Estimates from a network trained on simulations

According to ML-PBEsol + SOC, MgFe$_8$Sn$_3$As$_{25}$ (space group R$\bar{3}$) has an intrinsic resistivity at 300 K of 164 μΩ·cm.

According to ML-r2SCAN+rVV10, C$_5$H$_6$O$_4$ (space group P$\bar{1}$) has a m$_h$* of 7.0 mₑ.